Neural-network predictions (not first-principles results)

ML-r²SCAN+rVV10 predicts that Fm-3m ScSb(100) on P42/mnm GeO2(110) (remark: this method failed a lab check) has an ideal work of separation (W_sep) of 1.04 J/m².
ML-r²SCAN+rVV10 predicts that Cu2CdGeTe4(110) covered by beryllium selenide (110) (remark: this method failed a lab check) has an ideal work of separation (W_sep) of 0.28 J/m².